CoTeInO6 (P42nm) by ML-r²SCAN -> vibrational free energy F_vib at T = 600 K -21 meV atom⁻¹
orthorhombic S8Si3 (Pbam, No. 55) by ML-r2SCAN+U -> vibrational free energy F_vib at T = 600 K -91 meV atom⁻¹
Ti4Sn2N (I4/mmm) by ML-r²SCAN -> vibrational free energy F_vib at T = 600 K -118 meV atom⁻¹
Y2S(VS4) (P-1) by ML-r²SCAN -> vibrational free energy F_vib at T = 600 K -125 meV atom⁻¹
Ba2LuSbO6 (Fm-3m) by ML-r²SCAN -> vibrational free energy F_vib at T = 600 K -87 meV atom⁻¹
triclinic H16C18N6Cl2O9 (P-1, No. 2) by ML-r²SCAN -> vibrational free energy F_vib at T = 600 K 115 meV atom⁻¹
monoclinic Mg2Te3Zn (Cc, No. 9) by ML-r2SCAN+rVV10 -> vibrational free energy F_vib at T = 600 K -190 meV atom⁻¹
orthorhombic CoLa2O4 (Cmce, No. 64) by ML-r2SCAN+U -> vibrational free energy F_vib at T = 600 K -98 meV atom⁻¹
hexagonal CrLaN2 (P63/mmc, No. 194) by ML-r²SCAN -> vibrational free energy F_vib at T = 600 K -61 meV atom⁻¹
tetragonal Cu6NbTaTe8 (P-4m2, No. 115) by ML-r2SCAN+rVV10 -> vibrational free energy F_vib at T = 600 K -194 meV atom⁻¹
orthorhombic lanthanum(III) fluoride (Pnma, No. 62) by ML-r²SCAN -> vibrational free energy F_vib at T = 600 K -108 meV atom⁻¹
monoclinic Ag2F8Mg (P21/c, No. 14) by ML-r²SCAN -> vibrational free energy F_vib at T = 600 K -90 meV atom⁻¹
rhombohedral O6RhSr4 (R-3c, No. 167) by ML-r²SCAN -> vibrational free energy F_vib at T = 600 K -87 meV atom⁻¹
triclinic Al7O17P2Sb (P-1, No. 2) by ML-r²SCAN -> vibrational free energy F_vib at T = 600 K 14 meV atom⁻¹
trigonal B8Ni5Si6 (P-31m, No. 162) by ML-r²SCAN -> vibrational free energy F_vib at T = 600 K -16 meV atom⁻¹
tetragonal S8Ta21 (I4/m, No. 87) by ML-r²SCAN -> vibrational free energy F_vib at T = 600 K -146 meV atom⁻¹
monoclinic GaHO3PTl (C2, No. 5) by ML-r2SCAN+rVV10 -> vibrational free energy F_vib at T = 600 K -43 meV atom⁻¹
tetragonal CaPr2S4 (I-42d, No. 122) by ML-r²SCAN -> vibrational free energy F_vib at T = 600 K -146 meV atom⁻¹
tetragonal MoO7Se2 (P-42m, No. 111) by ML-r2SCAN+rVV10 -> vibrational free energy F_vib at T = 600 K -52 meV atom⁻¹
OsFe4Ga8 (I4/mmm) by ML-r²SCAN -> vibrational free energy F_vib at T = 600 K -150 meV atom⁻¹
orthorhombic AgGeLa3Te4 (Fmm2, No. 42) by ML-r2SCAN+rVV10 -> vibrational free energy F_vib at T = 600 K -234 meV atom⁻¹
tetragonal Ba4O10Sn3 (I4/mmm, No. 139) by ML-r²SCAN -> vibrational free energy F_vib at T = 600 K -89 meV atom⁻¹
orthorhombic BeCs2H4 (Pnma, No. 62) by ML-r²SCAN -> vibrational free energy F_vib at T = 600 K -20 meV atom⁻¹
orthorhombic Cu2GeSe3TeZn (Imm2, No. 44) by ML-r2SCAN+rVV10 -> vibrational free energy F_vib at T = 600 K -183 meV atom⁻¹